ML estimates for materials that may not exist (not first-principles results):

Calculations on K₈AuO₃ in R3̄m with ML-r2SCAN+rVV10 yield a B of 9 GPa. With ML-r²SCAN, we obtain for KRh₂S₂ in I4₁md a B of 56 GPa.